Surrogate-model predictions for materials that may not exist (not simulated directly).

SrMn(VO4)2 [P-3]
functional: ML-r2SCAN+U
estimated least direct gap: 2.49 eV

Mn2(CdO4)3 [R-3]
functional: ML-HSE
estimated least direct gap: 2.11 eV

Cs3Sr2PaO6 [C2/m]
functional: ML-r²SCAN
estimated least direct gap: 3.29 eV

MgSb2Ca4 [R-3m]
functional: ML-HSE06+D3
estimated least direct gap: 0.98 eV

Sr4Mg8Te3Se9 [P21/m]
functional: ML-HSEsol
estimated least direct gap: 2.60 eV

ordered Sn0.125Ge0.5Si0.375 [I-42m]
functional: ML-HSE
estimated least direct gap: 1.18 eV

Y2InO4F [P6_3]
functional: ML-r²SCAN
estimated least direct gap: 3.65 eV

Cu2CaO4 [P2/c]
functional: ML-r2SCAN+U
estimated least direct gap: 1.05 eV